Estimated by a model fitted to DFT

| compound | space group | system | functional | remark | result |
|---|---|---|---|---|---|
| monoclinic hafnium dioxide | P2_1/c | defect pair of an interstitial Cu atom and an interstitial H atom | ML-estimated HSE06 hybrid DFT | - | association energy for Cu_i• + H_i• ⇌ (Cu_i–H_i)•• (isolated defects minus complex) 0.02 eV |
| fluorite-type cobalt disilicide | - | vacancy-assisted diffusion of substitutional Ga on Si sites | ML-predicted r2SCAN meta-GGA | - | migration barrier 2.07 eV |
| cuprite dicopper oxide | - | interstitial Br diffusion, 1- charge state | ML-r2SCAN meta-GGA | - | migration barrier 0.28 eV |
| rutile tin(IV) oxide | - | defect pair of a Fe atom occupying a Sn lattice site and a Ti atom occupying a Sn lattice site | ML-predicted HSE06 hybrid DFT | shallow levels aren't counted | (+/0) level relative to the valence band maximum 1.01 eV |
| 4H-carborundum | - | defect pair of an Au atom occupying a Si lattice site and a Ga atom occupying a Si lattice site | ML-HSE06 hybrid DFT | shallow levels aren't counted | (+/0) level relative to the valence band maximum 0.01 eV |
| alpha-aluminium oxide | - | defect pair of an interstitial Be atom and an interstitial Cu atom | ML-predicted HSE06 hybrid DFT | shallow levels aren't counted | (4+/3+) level relative to the valence band maximum 2.02 eV |
| beta-trisilicon tetranitride | - | defect pair of a Hf atom occupying a Si lattice site and an Y atom occupying a Si lattice site | surrogate HSE06 hybrid DFT | - | association energy for Hf_Si′ + Y_Si′ ⇌ (Hf_Si–Y_Si)′′ (isolated defects minus complex) -0.24 eV |
| gallium monophosphide (GaP) | - | defect pair of a Li atom occupying a Ga lattice site and a N atom occupying a P lattice site | ML-estimated HSE06 hybrid DFT | shallow levels aren't counted | (-/2-) level's depth below the conduction band minimum 1.67 eV |